Task: estimate the ML-r²SCAN+rVV10 result for P63mc GaN(11-20) on F-43m BN(110) (remark: this method failed a lab check).
Answer: work of separation (WoS) 0.86 J m⁻²

Task: estimate the ML-r2SCAN result for Cd₂AgP₂Au₃C₂O₁₆ [P3, #143].
Answer: E_f -1.24 eV per atom

Task: estimate the ML-r²SCAN+rVV10 result for amorphous As41Ge14Sb10Te35 (remark: a learned potential made the glass).
Answer: E 24.7 GPa

Task: estimate the ML-r2SCAN result for Ho₂ZnCuPt₂ [C2/m, #12].
Answer: electron-phonon resistivity at 300 K 28.3 uOhm cm

Q: What does ML-r²SCAN+rVV10 give for a-Al₀.₈₅Ba₀.₁₅O₁.₄₃ (remark: a learned potential made the glass)?
A: The mass density ρm is 3.53 g cm⁻³.

Q: What does ML-r²SCAN+U give for Bi₂CoMnO₆ [R3, #146]?
A: The B0 is 122 GPa.

Q: What does ML-r2SCAN give for Ba2HgN2 [I4/mmm]?
A: The intraband plasma frequency is 1.35 eV.

Q: What does ML-r²SCAN+rVV10 give for ScP3N6 [P21/c]?
A: The E_f is -0.99 eV per atom.

Task: estimate the ML-r²SCAN+rVV10 with HSE06 band edges result for Sb₂Te₃ monolayer in contact with Ga(010) (remark: this method failed a lab check).
Answer: Schottky barrier to the conduction band -0.22 eV

Q: What does ML-r²SCAN with hybrid band edges give for a-Ba₀.₉Os₀.₁O₁.₁/WS₂ monolayer (remark: a learned potential made the glass; this method failed a lab check)?
A: The electron barrier height is 2.28 eV.

Task: estimate the ML-r2SCAN result for Mg₃Zr₂Cu₄ [P3̄m1, #164].
Answer: intraband plasma frequency 3.50 eV

Task: estimate the ML-r²SCAN+U result for UWO5 [P2221] (remark: without LO-TO splitting).
Answer: top zone-centre optical mode 870 cm⁻¹

Task: estimate the ML-r²SCAN+rVV10 result for K₆V₄Sb₃Se₆S₁₁ [C2, #5].
Answer: mh 8.8 m₀

Q: What does ML-r²SCAN+rVV10 with HSE06 band edges give for cubic NaCl(110) on top of trigonal HfS₂(0001)?
A: The hole barrier from the film into the substrate is -0.78 eV.

Task: estimate the ML-r²SCAN+rVV10 result for Im-3m Mo(100) on Fd-3m ZnAl2S4(100) (remark: this method failed a lab check).
Answer: work of separation (WoS) 2.47 J m⁻²

Task: estimate the ML-r²SCAN+rVV10 result for the (101̄1) surface plane of Li₂PtF₆ [R3̄, #148] (from the bulk band edges).
Answer: E_vac − E_VBM 8.42 eV